Estimated by a model fitted to DFT

I4/mcm Fe2B(001) on Pm-3m VIr3(100)
functional: surrogate r2SCAN+rVV10
ideal work of separation (W_sep): 5.74 J m⁻²

cubic ZrRu(100) on top of TaN(101̄0) (P6̄m2)
functional: surrogate r2SCAN+rVV10
ideal work of separation (W_sep): 3.93 J m⁻²

cubic Fe₃O₄(100) on top of tetragonal RbN₃(112)
functional: surrogate r2SCAN+rVV10
remark: this method failed a lab check: work of separation
ideal work of separation (W_sep): 1.05 J m⁻²

cubic Laves phase LuIr₂(111) on top of bcc Cs(111)
functional: surrogate r2SCAN+rVV10
ideal work of separation (W_sep): 1.14 J m⁻²

P6/mmm AlB2(10-11) on P63/mmc Zr(0001)
functional: surrogate r2SCAN+rVV10
ideal work of separation (W_sep): 4.22 J m⁻²

hexagonal Nb₂GaC(0001) on top of matlockite-type PbBrF(001)
functional: surrogate r2SCAN+rVV10
remark: this method failed a lab check: work of separation
ideal work of separation (W_sep): 1.17 J m⁻²

rhombohedral Y₂C(0001) on top of face-centered cubic Pt(100)
functional: surrogate r2SCAN+rVV10
ideal work of separation (W_sep): 4.88 J m⁻²

D03-ordered Fe₃Al(100) on top of cubic Li₂S(111)
functional: surrogate r2SCAN+rVV10
remark: this method failed a lab check: work of separation
ideal work of separation (W_sep): 1.06 J m⁻²

hexagonal Be(0001) on top of trigonal SrMg₂N₂(0001)
functional: surrogate r2SCAN+rVV10
remark: this method failed a lab check: work of separation
ideal work of separation (W_sep): 1.16 J m⁻²

P-6m2 LiPd(10-11) on R-3c TeO3(01-12)
functional: surrogate r2SCAN+rVV10
remark: this method failed a lab check: work of separation
ideal work of separation (W_sep): 4.04 J m⁻²

P6/mmm AlB2(10-12) on I4/mmm TiAl3(001)
functional: surrogate r2SCAN+rVV10
ideal work of separation (W_sep): 3.47 J m⁻²

tetragonal CuAu(110) on top of trigonal Nd₂O₂S(0001)
functional: surrogate r2SCAN+rVV10
remark: this method failed a lab check: work of separation
ideal work of separation (W_sep): 1.07 J m⁻²

Pm-3n Mo3Ga(100) on Fm-3m Cu(110)
functional: surrogate r2SCAN+rVV10
ideal work of separation (W_sep): 4.08 J m⁻²

P42/mnm CrO2(100) on I-43m Ca4Al6O13(100)
functional: surrogate r2SCAN+rVV10
remark: this method failed a lab check: work of separation
ideal work of separation (W_sep): 1.34 J m⁻²

cubic V₃Sb(110) on top of tetragonal Y₂BiO₂(101)
functional: surrogate r2SCAN+rVV10
ideal work of separation (W_sep): 2.86 J m⁻²

CsCl-type TiTc(110) on top of monoclinic Cu₂SnS₃(010)
functional: surrogate r2SCAN+rVV10
remark: this method failed a lab check: work of separation
ideal work of separation (W_sep): 3.11 J m⁻²

tetragonal TiAl₃(001) on top of tetragonal Sr₂ZnN₂(110)
functional: surrogate r2SCAN+rVV10
remark: this method failed a lab check: work of separation
ideal work of separation (W_sep): 1.98 J m⁻²

tetragonal Ta₂B(211) on top of face-centered cubic Al(110)
functional: surrogate r2SCAN+rVV10
ideal work of separation (W_sep): 3.49 J m⁻²

P21212 Pd7Se4(010) on C2/m Ta2Te3(20-1)
functional: surrogate r2SCAN+rVV10
ideal work of separation (W_sep): 0.92 J m⁻²

chalcopyrite-type ZnSnSb₂(100) on top of NaCl-type NaI(100)
functional: surrogate r2SCAN+rVV10
ideal work of separation (W_sep): 0.22 J m⁻²

tetragonal InGaP₂(112) [zincblende (110)] on top of cubic VFeSb(110)
functional: surrogate r2SCAN+rVV10
ideal work of separation (W_sep): 2.52 J m⁻²

hexagonal Zr(101̄0) on top of bct In(110)
functional: surrogate r2SCAN+rVV10
ideal work of separation (W_sep): 2.52 J m⁻²

R-3m HgIn(01-12) on C2/m Pt3Si(11-1)
functional: surrogate r2SCAN+rVV10
ideal work of separation (W_sep): 2.34 J m⁻²

P-421c Pd4S(100) on Cmc21 Bi2SiO5(100)
functional: surrogate r2SCAN+rVV10
remark: this method failed a lab check: work of separation
ideal work of separation (W_sep): 1.68 J m⁻²

face-centered cubic Pd(111) on top of tetragonal Nb₅Si₃(110)
functional: surrogate r2SCAN+rVV10
ideal work of separation (W_sep): 4.64 J m⁻²

chalcopyrite CaGeN₂(001) on top of monoclinic As₂Te₃(001)
functional: surrogate r2SCAN+rVV10
ideal work of separation (W_sep): 0.74 J m⁻²

AlB2-type ThNi₂(0001) on top of trigonal CaI₂(0001)
functional: surrogate r2SCAN+rVV10
remark: this method failed a lab check: work of separation
ideal work of separation (W_sep): 0.41 J m⁻²

Y(0001)/CoSi₂(110)
functional: surrogate r2SCAN+rVV10
remark: this method has passed no lab check, and failed one on pairs that react
separation work: 3.32 J m⁻²

Cmcm TiSi2(001) on P63/mmc Pt2Si3(0001)
functional: surrogate r2SCAN+rVV10
ideal work of separation (W_sep): 2.73 J m⁻²

cubic Laves phase LuIr₂(111) on top of face-centered cubic Au(100)
functional: surrogate r2SCAN+rVV10
ideal work of separation (W_sep): 3.44 J m⁻²

CuAu-I-type MnPt(110) on top of tetragonal BaTe₃(101)
functional: surrogate r2SCAN+rVV10
remark: this method failed a lab check: work of separation
ideal work of separation (W_sep): 1.73 J m⁻²

tetragonal MoO₂(100) on top of face-centered cubic Pt(100)
functional: surrogate r2SCAN+rVV10
ideal work of separation (W_sep): 1.92 J m⁻²